Approximate values from a learned model for real and hypothetical materials (not first-principles results):

ML-r²SCAN with HSE06 band edges run on Mo2C/Si(111) interface, with segregated Se (remark: this method failed a lab check) finished: n-type Schottky barrier height = 0.36 eV
ML-r²SCAN with HSE06 band edges run on Ti3Au/GaN(0001) interface (remark: this method failed a lab check) finished: n-type Schottky barrier height = 0.53 eV
ML-r²SCAN with HSE06 band edges run on Sc/Ge(001) interface (remark: this method failed a lab check) finished: n-type Schottky barrier height = 0.19 eV
ML-r²SCAN with HSE06 band edges run on Ni4B3/Si(110) interface (remark: this method failed a lab check) finished: n-type Schottky barrier height = 0.52 eV
ML-r²SCAN with HSE06 band edges run on ScGe on F-terminated diamond(110) (remark: this method failed a lab check) finished: n-type Schottky barrier height = 0.99 eV
ML-r²SCAN with HSE06 band edges run on Zr3Ir/AlAs(110) interface (remark: this method failed a lab check) finished: n-type Schottky barrier height = 0.59 eV
ML-r²SCAN with HSE06 band edges run on YSb/β-Ga2O3(100) interface (remark: this method failed a lab check) finished: n-type Schottky barrier height = 0.26 eV
ML-r²SCAN with HSE06 band edges run on ScCo/6H-SiC(000-1) interface (remark: this method failed a lab check) finished: n-type Schottky barrier height = 1.37 eV